According to ML-r²SCAN+U, NiSiO4 (space group No. 8) has a CB1–CB2 separation within the CBM spin channel of 0.1 eV.
According to ML-r²SCAN+U, Nb4NiCuO12 (space group No. 5) has a CB1–CB2 separation within the CBM spin channel of 1.0 eV.
At the ML-r²SCAN level, UHg2Li3S6 (space group No. 12) shows a CB1–CB2 separation within the CBM spin channel of 0.0 eV.
According to ML-r²SCAN, ZnFe3Sn2F14 (space group No. 15) has a CB1–CB2 separation within the CBM spin channel of 0.0 eV.
At the ML-r²SCAN+U level, Ni4O(PO4)2 (space group P-1) shows a CB1–CB2 separation within the CBM spin channel of 0.0 eV.
At the ML-r²SCAN+U level, Fe3S2F4 (space group No. 5) shows a CB1–CB2 separation within the CBM spin channel of 0.1 eV.
According to ML-r²SCAN+U, NiLiAsO4 (space group No. 62) has a CB1–CB2 separation within the CBM spin channel of 0.4 eV.
According to ML-r²SCAN+U, RbSrPu2O7 (space group P21/c) has a CB1–CB2 separation within the CBM spin channel of 0.0 eV.
According to ML-r²SCAN+U, Mn4Y2Ba2O11 (space group No. 65) has a CB1–CB2 separation within the CBM spin channel of 0.1 eV.
According to ML-r²SCAN+rVV10, Ag2CeTl2Se4 (space group No. 12) has a CB1–CB2 separation within the CBM spin channel of 0.0 eV.
At the ML-r²SCAN level, RbCuNiF5 (space group Imma) shows a CB1–CB2 separation within the CBM spin channel of 1.0 eV.
At the ML-r²SCAN+rVV10 level, NpCe2Tl3N6 (space group No. 12) shows a CB1–CB2 separation within the CBM spin channel of 0.0 eV.
According to ML-r²SCAN, NpScO3 (space group No. 62) has a CB1–CB2 separation within the CBM spin channel of 0.0 eV.
According to ML-r²SCAN, CuBa2O2Cl2 (space group No. 139) has a CB1–CB2 separation within the CBM spin channel of 3.4 eV.
According to ML-r²SCAN, PuCuF6 (space group No. 166) has a CB1–CB2 separation within the CBM spin channel of 0.1 eV.
At the ML-r²SCAN+U level, CoFe2Tl2Cl4F4 (space group No. 123) shows a CB1–CB2 separation within the CBM spin channel of 0.1 eV.
According to ML-r²SCAN, PuRbK2O5 (space group No. 71) has a CB1–CB2 separation within the CBM spin channel of 0.0 eV.
At the ML-r²SCAN level, EuLaKF6 (space group No. 143) shows a CB1–CB2 separation within the CBM spin channel of 0.1 eV.
At the ML-r²SCAN+U+rVV10 level, MnHf2CaF12 (space group No. 63) shows a CB1–CB2 separation within the CBM spin channel of 0.0 eV.
At the ML-r²SCAN+rVV10 level, Ge9H15CoCuO7P2 (space group No. 9) shows a CB1–CB2 separation within the CBM spin channel of 0.1 eV.
At the ML-r²SCAN level, MnSrOS (space group No. 36) shows a CB1–CB2 separation within the CBM spin channel of 0.1 eV.
At the ML-r²SCAN+U level, SnMn2CaO6 (space group No. 11) shows a CB1–CB2 separation within the CBM spin channel of 0.4 eV.
According to ML-r²SCAN+rVV10, CuRbPS4 (space group No. 140) has a CB1–CB2 separation within the CBM spin channel of 0.0 eV.
At the ML-r²SCAN+U level, BaNiVO9P2 (space group No. 62) shows a CB1–CB2 separation within the CBM spin channel of 0.0 eV.
According to ML-r²SCAN+rVV10, Rb2IrCrCl5 (space group Cmcm) has a CB1–CB2 separation within the CBM spin channel of 0.0 eV.
At the ML-r²SCAN+U level, CdV2(W2O7)2 (space group P-1) shows a CB1–CB2 separation within the CBM spin channel of 0.1 eV.
According to ML-r²SCAN+U+rVV10, MnGe2F6 (space group No. 15) has a CB1–CB2 separation within the CBM spin channel of 0.3 eV.
At the ML-r²SCAN+U level, Cr2NiSiO6 (space group No. 146) shows a CB1–CB2 separation within the CBM spin channel of 0.1 eV.
According to ML-r²SCAN, NbRuBa4S8 (space group No. 65) has a CB1–CB2 separation within the CBM spin channel of 0.3 eV.
At the ML-r²SCAN+U level, MoZn2TlF8 (space group No. 148) shows a CB1–CB2 separation within the CBM spin channel of 1.0 eV.
According to ML-r²SCAN, HfMnSr2Se5 (space group No. 36) has a CB1–CB2 separation within the CBM spin channel of 0.2 eV.
According to ML-r²SCAN+U, V2Bi2P2PbO14 (space group No. 4) has a CB1–CB2 separation within the CBM spin channel of 0.0 eV.